The following values are all machine-learning estimates of the named functional's results, rather than calculations or measurements. Some random noise has been added.

Entry for an interface between Cd (hcp) and Si (110) containing an interstitial Ta atom (remark: an idealized interface): ML-predicted r2SCAN segregation energy (minimum dopant energy over interface sites minus its energy within the semiconductor) = -1.3 eV.
The value we adopt for the ML-predicted HSE06 association energy (neutral pair from neutral constituents, energy cost of separating the pair) of a Mn–F defect pair (Mn_Si–F_Si) in diamond cubic silicon (Fd3̄m, No. 227) is 2.0 eV.
According to ML-predicted r2SCAN, the interfacial work of separation for Ru (0001) in contact with Pd2Si (11-21) across an interface containing B impurities at 1.3e15 cm⁻² (remark: not checked against measurements) equals about 2.5 J m-2.
In the case of the Hf adatom immediately neighbouring the C_Se substitutional defect in 1L-WSe2 (remark: all defects neutral), the defect-pair binding energy from ML-predicted HSE06 is about 2.4 eV.
Turning to the (Zrᵢ–Sb_Si) defect complex in diamond cubic Si, the ML-predicted HSE06 Eb (neutral pair from neutral constituents, positive = bound) amounts to 0.3 eV.
Using ML-predicted r2SCAN, we find that the dopant segregation energy (positive if the dopant prefers the semiconductor interior to every interface site) for an extra Na atom between lattice sites placed at the Hf2Si-on-SiGe (001) interface (remark: an idealized interface) is -1.52 eV.
Based on ML-predicted r2SCAN, the interface segregation energy (lowest-energy interface site minus semiconductor bulk site) for P at a site normally held by Ge where Hf5Si3 meets Ge (110) (remark: an idealized interface) is estimated at -2.27 eV.
For a system consisting of an added Au atom on top of the layer immediately neighbouring a single F atom replacing Mo in 1L-MoTe2 (remark: all defects neutral), the ML-predicted HSE06 pairwise binding energy is about 3.23 eV.
If ML-predicted HSE06 is used for a nitrogen–cobalt defect pair (NO–CoZn) in zinc oxide, the resulting E_bind (energy cost of separating the pair) for neutral defects is 2.4 eV.
Using ML-predicted HSE06, we find that the E_bind (isolated defects minus complex) for neutral defects for the (P_O–Clᵢ) defect complex in MgO is 1.1 eV.
Our ML-predicted r2SCAN estimate of the segregation energy for Sn occupying one Si site at the Si (001) face beneath a layer of Tb2O3 (remark: an idealized interface; a learned potential made the glass) is 0.16 eV.
ML-predicted HSE06 predicts the binding energy (positive if they attract) (between neutral defects) for a defect pair of a vanadium atom occupying a Ge lattice site and a Na interstitial defect in zinc-blende SiGe (ordered alloy structure) to be 0.7 eV.
We consider the Cu (111)/Ti-terminated Ti5Si3 (10-11) junction incorporating 9.8e14 atoms/cm² of N (remark: this method has passed no lab check, and failed one on pairs that react), for which the ML-predicted r2SCAN+rVV10 film-substrate work of separation (including relaxation, with the impurity remaining on the surface where it is more stable) is 2.1 J m-2.
With exchange and correlation described by ML-predicted r2SCAN, the relaxed work of separation for Na (110) deposited over 5.4 O atoms per square nanometre on TaN-terminated ε-TaN-type TaN (0001) (remark: not checked against measurements) is about 2.3 J m-2.
Question: For a pair made of an interstitial Ru atom and an interstitial Ag atom in zincblende gallium monoarsenide (F$\bar{4}$3m), what is the complex binding energy for neutral defects (positive = bound) in ML-predicted HSE06? Answer: 0.9 eV.
As for a chlorine–gold defect pair (Clᵢ–Auᵢ) in diamond cubic Si (Fd3̄m), the Eb for neutral defects (isolated defects minus complex) with ML-predicted HSE06 comes out at 1.02 eV.
